Estimates, from a fitted model

# ML-estimated modulus of elasticity [GPa]; ML-estimated heat conductivity [W/(cm K)]; ML-estimated enthalpy of formation from the elements [eV per atom]; ML-estimated average volume per atom [Å³]
ZrC0.5N0.5 is 424 0.57 -1.57 12.4
SiTi4H10N4 is 123 0.068 -0.66 8.3
tetragonal ordered Ta0.5Nb0.5RhO4 [P42/mnm] is 232 0.062 -2.11 11.1
Fe1.9Ga0.1O3 is 206 0.087 -1.72 10.2
TlLiO is 32.4 0.0258 -1.26 16.5
Mn2B2Cd is 219 0.157 -0.21 11.0
cubic Hf0.054Ti0.486Ta0.38V0.08C [Fm-3m] is 491 0.187 -0.87 10.7
P0.37Sn0.63Au5 is 58 0.265 0.00 17.6